Neural-network predictions for known or invented materials

Formula  Symmetry  Theory  Remark  κ<sub>min</sub> [W/(m·K)]
Pa<sub>4</sub>S<sub>8</sub>Ti  P6<sub>3</sub>/mmc  ML-r²SCAN  probably metallic, and in good metals electrons carry most of the heat  0.660
CrGaP<sub>2</sub>PaS<sub>9</sub>  P2<sub>1</sub>/c  ML-r2SCAN+rVV10  -  0.503
Ag<sub>3</sub>Ga<sub>41</sub>Ir<sub>14</sub>SrW<sub>12</sub>  R3  ML-r²SCAN  probably metallic, and in good metals electrons carry most of the heat  0.803
ordered Sm<sub>2</sub>Te<sub>0.5</sub>S<sub>2.5</sub>  Immm  ML-r2SCAN+rVV10  -  0.571
Cl<sub>2</sub>InN  R-3m  ML-r²SCAN  -  0.442
Cr<sub>3</sub>Ge<sub>2</sub>O<sub>8</sub>  P2<sub>1</sub>/c  ML-r2SCAN+U  -  1.74
AlBaMgSi<sub>2</sub>  I-4m2  ML-r²SCAN  probably metallic, and in good metals electrons carry most of the heat  0.810
Hf<sub>2</sub>OsTc  Fm-3m  ML-r²SCAN  probably metallic, and in good metals electrons carry most of the heat  0.84